Surrogate-model predictions for materials that may not exist:

ML-r²SCAN run on Ca6RuN5 (Cmcm), (061) facet finished: predicted surface band gap = 0.30 eV
ML-r²SCAN run on LaCe2Th4CrO14 (P63/mmc), (10-12) facet finished: predicted surface band gap = 0.47 eV
ML-r²SCAN run on Sr3SnTe4 (P4/mmm), (113) surface finished: predicted surface band gap = 1.05 eV
ML-r2SCAN+rVV10 run on ZnInAlS4 (I-4), (001) surface finished: predicted surface band gap = 2.12 eV
ML-r2SCAN+rVV10 run on BaGeMgS4 (P21/m), (10-2) facet finished: predicted surface band gap = 2.55 eV
ML-r²SCAN run on MgSiP2 (magnesium silicon phosphide) (I-42d), (101) facet finished: predicted surface band gap = 0.99 eV
ML-r2SCAN+U run on CdPO4 (Pnma), (010) facet finished: predicted surface band gap = 1.06 eV
ML-r2SCAN+rVV10 run on Cs6Re3S2O15F9 (P212121), (021) facet finished: predicted surface band gap = 2.88 eV
ML-r2SCAN+U run on ErFeO3 orthoferrite, (100) facet (remark: 4f levels left out) finished: predicted surface band gap = 2.40 eV
ML-r²SCAN run on TiCO4 (I41/amd), (101) facet finished: predicted surface band gap = 2.44 eV
ML-r²SCAN run on DyAgW2O8 (C2/m), (11-1) facet (remark: 4f levels left out) finished: predicted surface band gap = 3.15 eV
ML-r²SCAN run on SbAsO4 (P2/c), (010) facet finished: predicted surface band gap = 3.39 eV
ML-r²SCAN run on CoInSiO5 (C2/c), (110) facet finished: predicted surface band gap = 1.11 eV
ML-r²SCAN run on PtZn6Ga2O8 (Fm-3m), (111) facet finished: predicted surface band gap = 0.54 eV
ML-r²SCAN run on Mg2MnH6 (Fm-3m), (331) facet finished: predicted surface band gap = 0.86 eV
ML-r2SCAN+rVV10 run on SrSnO2 (Pmmn), (101) facet finished: predicted surface band gap = 1.05 eV